Machine-learning estimates for possibly hypothetical materials (not calculations)

With ML-HSE, we obtain for Ag<sub>2</sub>Al<sub>2</sub>O(OH)<sub>6</sub> (Aea2, no. 41) an estimated bandgap of 3.59 eV.